{"compound": "ScY2O3N", "space_group": "R3m, No. 160", "method": "ML-DFT (r2SCAN)", "atomic volume [Å^3/atom]": 13.8}